Predictions of a model fitted to DFT

When Y3U2O10 in C2/m is calculated with ML-r2SCAN+U, the electron effective mass is 5.9 m₀.

We ran ML-r2SCAN+U+rVV10 on GaCrI6 in C2 and found that its electron effective mass is 3.3 m₀.

When O₃₀PTa₉Y₄ in #82 is calculated with ML-DFT (r2SCAN), the electron effective mass is 2.9 m₀.

We ran ML-r2SCAN+U on FeS₅Se₂ in #60 and found that its electron effective mass is 1.40 m₀.

We ran ML-r2SCAN+rVV10 on Cs2AgYI6 in Fm-3m and found that its electron effective mass is 0.94 m₀.

We ran ML-DFT (r2SCAN) on Cu₂MoO₆Te in #198 and found that its electron effective mass is 7.2 m₀.

We ran ML-r2SCAN+U on Mn₃O₈V₂ in #14 and found that its electron effective mass is 9.2 m₀.

We ran ML-r2SCAN+rVV10 on Cu₆I₁₆MnPd₂Zn₃ in #5 and found that its electron effective mass is 1.61 m₀.

When LaAl3O6 in P-1 is calculated with ML-DFT (r2SCAN), the electron effective mass is 0.53 m₀.

We ran ML-r2SCAN+rVV10 on AmCs₂I₁₂LiSe₂Sn₅ in #44 and found that its electron effective mass is 1.19 m₀.

When CaCd₄Te₅ in #160 is calculated with ML-r2SCAN+rVV10, without spin-orbit coupling, over all directions, the electron effective mass is 0.151 m₀.

When Ca₂O₁₈Rh₃Sr₄V₃ in #2 is calculated with ML-r2SCAN+U, the electron effective mass is 1.70 m₀.

We ran ML-r2SCAN+rVV10 on Ba3SeTe2 in C2/c and found that its electron effective mass is 0.41 m₀.

We ran ML-r2SCAN+U on Cu5GaRuV6O23 in P21 and found that its electron effective mass is 10.7 m₀.

When Cl₆KLiZr in #163 is calculated with ML-r2SCAN+rVV10, the electron effective mass is 14.2 m₀.

When Ca₃CoNb₂O₉ in #12 is calculated with ML-r2SCAN+U, the electron effective mass is 1.34 m₀.

When Ba₂MnO₆Zr in #14 is calculated with ML-r2SCAN+U, the electron effective mass is 0.74 m₀.

When Al₂CrLa₃O₉ in #164 is calculated with ML-r2SCAN+U, the electron effective mass is 0.91 m₀.

We ran ML-DFT (r2SCAN) on Ag₃F₁₄Hf₂ in #2 and found that its electron effective mass is 6.9 m₀.

When Cd₃GeS₅ in #140 is calculated with ML-r2SCAN+rVV10, the electron effective mass is 0.224 m₀.

When F₉SbSe in #166 is calculated with ML-r2SCAN+rVV10, the electron effective mass is 1.69 m₀.

We ran ML-r2SCAN+U on As₂O₅Zn₂ in #2 and found that its electron effective mass is 1.41 m₀.

When C16H14N4S2 in Pc is calculated with ML-r2SCAN, over all directions, the electron effective mass is 5.3 m₀.

When Cl₂SbSe₄Tl₅ in #4 is calculated with ML-r2SCAN+rVV10, the electron effective mass is 0.73 m₀.

When Au₂NaPSe₄ in #23 is calculated with ML-r2SCAN+rVV10, the electron effective mass is 0.47 m₀.

When CdV7F16 in Immm is calculated with ML-r2SCAN+U, the electron effective mass is 0.64 m₀.

When Li₂Ni₂O₃ in #29 is calculated with ML-DFT (r2SCAN), the electron effective mass is 4.2 m₀.

We ran ML-DFT (r2SCAN) on La6Al2Bi3H15 in C2/m and found that its electron effective mass is 0.75 m₀.

When CH₄CsN₃ in #62 is calculated with ML-r2SCAN+rVV10, the electron effective mass is 1.16 m₀.

We ran ML-DFT (r2SCAN) on Na8In12Tc2Bi6O37 in Pbam and found that its electron effective mass is 5.1 m₀.

When C₇H₃OClF₂ in #2 is calculated with ML-r2SCAN+rVV10, the electron effective mass is 4.9 m₀.

We ran ML-r2SCAN+rVV10 on C₂₁H₁₅AsO₆ in #146 and found that its electron effective mass is 7.9 m₀.